Estimates for ideal, clean interfaces

orthorhombic Pd₃S(110)/cubic LaSn₃(100) junction; ML-predicted r2SCAN+rVV10; ideal work of separation 2.8 J m-2
Fd-3m Pd13Te3(111) on Im-3m Ta(111); ML-predicted r2SCAN+rVV10; ideal work of separation 5.4 J m-2
P6/mmm YB2(10-10) on R-3m PtTe(0001); ML-predicted r2SCAN+rVV10; ideal work of separation 2 J m-2
orthorhombic Rb₂S₃(110)/monoclinic PbTi₃O₇(001) junction; ML-predicted r2SCAN+rVV10; ideal work of separation 0.7 J m-2
I-42m Ag2ZnSnS4(001) on Pnma Sb2S3(100); ML-predicted r2SCAN+rVV10; ideal work of separation 0.4 J m-2
tetragonal TiAl(101)/α-Pt₂Si(100) junction; ML-predicted r2SCAN+rVV10; ideal work of separation 3.6 J m-2
monoclinic Pt₆Si₅(001)/AuCu3-type TmIn₃(110) junction; ML-predicted r2SCAN+rVV10; ideal work of separation 2.7 J m-2
cubic Cu₃Au(110)/bcc Mo(110) junction; ML-predicted r2SCAN+rVV10; ideal work of separation 3.7 J m-2
cubic V₃Sb(110)/tetragonal ZnF₂(110) junction; ML-predicted r2SCAN+rVV10 (remark: this method failed a lab check: work of separation); ideal work of separation 2.2 J m-2
monoclinic As₂Te₃(001)/cubic BaO(100) junction; ML-predicted r2SCAN+rVV10; ideal work of separation 0.6 J m-2
wurtz-stannite Cu₂CdSiSe₄(010)/tetragonal SnO₂(110) junction; ML-predicted r2SCAN+rVV10; ideal work of separation 0.8 J m-2
tetragonal Ta₂Si(211)/cubic ZnSe(100) junction; ML-predicted r2SCAN+rVV10 (remark: this method failed a lab check: work of separation); ideal work of separation 1.8 J m-2
P4/mmm CuAu(110) on P6/mmm YGa2(10-11); ML-predicted r2SCAN+rVV10; ideal work of separation 2.7 J m-2
hexagonal Ta₅N₆(0001)/MAX-phase Zr₂InN(0001) junction; ML-predicted r2SCAN+rVV10; ideal work of separation 2.6 J m-2
rhombohedral HgIn(011̄2)/cubic NbO(100) junction; ML-predicted r2SCAN+rVV10; ideal work of separation 2.3 J m-2
I4/mmm La2BiO2(103) on P6/mmm TaB2(0001); ML-predicted r2SCAN+rVV10; ideal work of separation 2.1 J m-2